Predictions of a model fitted to DFT for known or invented materials:

formula  theory  remark  formation energy [eV/atom]
non-crystalline W$_{59}$Ti$_{33}$Zn$_{8}$  ML-DFT-r2SCAN  a learned potential made the glass  0.26
amorphous Ba42Si40B18 oxide  ML-r2SCAN+rVV10  a learned potential made the glass  -3.08
Ta$_{2}$O$_{5}$-Al$_{2}$O$_{3}$-HfO$_{2}$-La$_{2}$O$_{3}$ glass (molar ratio 22.8:22:37.4:17.9)  ML-r2SCAN+rVV10  a learned potential made the glass  -3.43
Sb$_{57}$Se$_{35}$S$_{8}$ glass  ML-r2SCAN+rVV10  a learned potential made the glass  -0.08
Al$_{2}$O$_{3}$-Ta$_{2}$O$_{5}$-HfO$_{2}$ glass (molar ratio 47.7:35.8:16.5)  ML-r2SCAN+rVV10  a learned potential made the glass  -3.17
non-crystalline Fe$_{67}$Si$_{26}$B$_{5}$Ta$_{2}$  ML-DFT-r2SCAN  a learned potential made the glass  -0.08
non-crystalline Fe$_{67}$Si$_{23}$Ge$_{10}$  ML-r2SCAN+rVV10  a learned potential made the glass  -0.06
Te$_{34}$As$_{29}$P$_{19}$Na$_{18}$ glass  ML-r2SCAN+rVV10  a learned potential made the glass  -0.07
TeO$_{2}$-PbO glass (molar ratio 61:39)  ML-r2SCAN+rVV10  a learned potential made the glass  -1.17
amorphous In55Zn34Hf11 oxide  ML-r2SCAN+rVV10  a learned potential made the glass  -1.97
TeO$_{2}$-La$_{2}$O$_{3}$ glass (molar ratio 72.6:27.4)  ML-r2SCAN+rVV10  a learned potential made the glass  -2.21
amorphous C68Si32 at 2.297 g/cm³  ML-r2SCAN+rVV10  a learned potential made the glass  0.53
amorphous As4S83Se13  ML-r2SCAN+rVV10  a learned potential made the glass  0.07
Hf$_{0.65}$Zr$_{0.26}$La$_{0.09}$O$_{0.84}$N$_{0.74}$ glass  ML-r2SCAN+rVV10  a learned potential made the glass  -2.74
amorphous Fe72B15C9Nb4  ML-DFT-r2SCAN  a learned potential made the glass  0.09
Si$_{0.67}$La$_{0.29}$B$_{0.04}$O$_{0.45}$N$_{0.92}$ glass  ML-r2SCAN+rVV10  a learned potential made the glass  -1.91
In$_{2}$O$_{3}$-La$_{2}$O$_{3}$-MgO glass (molar ratio 84.5:9.7:5.8)  ML-r2SCAN+rVV10  a learned potential made the glass  -2.00
amorphous Hf61La39 oxynitride with 11% N  ML-r2SCAN+rVV10  a learned potential made the glass  -3.52
non-crystalline Fe$_{68}$B$_{19}$Nb$_{13}$  ML-DFT-r2SCAN  a learned potential made the glass  0.03
amorphous Ge18Se16Si33S33  ML-r2SCAN+rVV10  a learned potential made the glass  -0.30
SiO$_{2}$-Li$_{2}$O-Ga$_{2}$O$_{3}$-Sc$_{2}$O$_{3}$ glass (molar ratio 92.5:2.7:2.7:2.2)  ML-r2SCAN+rVV10  a learned potential made the glass  -2.94
amorphous C66B30H4 at 1.727 g/cm³  ML-r2SCAN+rVV10  a learned potential made the glass  0.45
amorphous Fe65Co26B9  ML-DFT-r2SCAN  a learned potential made the glass  0.06
amorphous B56Si44 oxide  ML-r2SCAN+rVV10  a learned potential made the glass  -2.73